Neural-network predictions for known or invented materials (not calculations).

When the Na2Hf3N4(0001) surface (R-3m, #166) is calculated with ML-r²SCAN, the WF is 3.62 eV.
We ran ML-r2SCAN+U and HSE06 on LaMnScO5 (Pbam, #55) and found that its static εr is 17.6.